Machine-learning estimates for possibly hypothetical materials (not simulated directly)

Within ML-r²SCAN, a-SiO2/(Dy,Rb)Ox/a-HfO2 (Dy:Rb = 50:50 in the interlayer) (remark: a learned potential made the glass; this method failed a lab check; the HfO2 is largely crystalline) is found to have a shift in threshold voltage of -1.20 V.
a-(In2O3)0.739(SiO2)0.157(WO3)0.104 was studied in ML-r2SCAN+rVV10 (remark: a learned potential made the glass), where its Young's modulus equals 99 GPa.
Within ML-r²SCAN, Pr4Se3O10F6 in C2/c, monoclinic (300 K) is found to have an isotopically pure κph of 1.5 W m⁻¹ K⁻¹.
Sr(NO3)2 in Pa-3 was studied in ML-r2SCAN+D4, where its E_f equals -1.2 eV atom⁻¹.
Al2Mg2O5 in P-3m1, trigonal (300 K) was studied in ML-r2SCAN+rVV10, where its isotopically pure κph equals 24 W m⁻¹ K⁻¹.
ZrMo2 on CdS(10-10) was studied in ML-r2SCAN with HSE06 band edges (remark: this method failed a lab check), where its n-type barrier height equals 0.1 eV.
the InGaP (93.75% In)/ZnMgSe (81.25% Zn) heterojunction, coherently strained to (110)-oriented Cd0.0625Mg0.9375Se was studied in ML-HSE06 + spin-orbit coupling (remark: this method failed a lab check), where its electron barrier from In0.9375Ga0.0625P into Zn0.8125Mg0.1875Se equals 0.3 eV.
a WTiC2(10-11) slab in P63/mmc, hexagonal was studied in ML-r²SCAN, where its workfunction equals 4.0 eV.
Within ML-r2SCAN+rVV10, Bi9Al5S20 in P2, monoclinic is found to have an effective mass of a hole (m*h) of 1.9 mₑ.
YCsTe2 in R-3m, rhombohedral was studied in ML-r2SCAN and r2SCAN+rVV10, where its ε∞ equals 5.8.
Within ML-HSE06 + spin-orbit coupling, the HgMgS (12.5% Hg)/Zn0.5625Cd0.4375S0.875Te0.125 heterojunction, coherently strained to (001)-oriented Si0.375Ge0.625 (remark: this method failed a lab check) is found to have an electron barrier from Hg0.125Mg0.875S into Zn0.5625Cd0.4375S0.875Te0.125 of -0.3 eV.
Within ML-r2SCAN+D4, a Bi2Cd(10-12) slab in P-3m1, trigonal is found to have a workfunction of 4.1 eV.
Within ML-HSE, AcAgSeS in P-1 is found to have an estimated energy band gap of 2.2 eV.
Within ML-r²SCAN, an Au2Se(110) slab in Pn-3m, cubic (from the bulk band edges) is found to have an ionization potential of 6.2 eV.
Within ML-r2SCAN+rVV10, ScLaCs2S4 in P-3m1, trigonal is found to have an effective mass of a hole (m*h) of 1.4 mₑ.
a C5H3ClAuAsS(10-1) slab in P21/c, monoclinic was studied in ML-r2SCAN+rVV10, where its surface energy γ equals 0.1 J/m^2.
Within ML-r2SCAN with HSE06 band edges, a ZrB2/diamond(001) stack (remark: this method failed a lab check) is found to have an n-type barrier height of 4.1 eV.
W alloyed with Nb (T = 550 K) was studied in ML-r²SCAN, where its Gibbs free energy of grain boundary segregation equals -0.3 eV.
VN(100) deposited on cubic GeTe(111) was studied in ML-r2SCAN+rVV10 with HSE06 band edges (remark: this method failed a lab check), where its n-type barrier height equals 0.1 eV.
Ni3Cd/amorphous HfO2 was studied in ML-r²SCAN (remark: a learned potential made the glass), where its unrelaxed W_sep equals 1.1 J/m^2.
The (10-11) surface of Ta2Co3Mg in P63/mmc was studied in ML-r²SCAN, where its workfunction equals 3.9 eV.
Within ML-HSE, Mg4SrS4Se in Imm2, orthorhombic is found to have an ε∞ of 4.3.
Within ML-r²SCAN, Ga7Mg8GeI7O45 in P321, trigonal is found to have an ε(0) of 11.
amorphous Si61Al25Mg14 oxide was studied in ML-r2SCAN+rVV10 (remark: a learned potential made the glass), where its Young's modulus equals 83 GPa.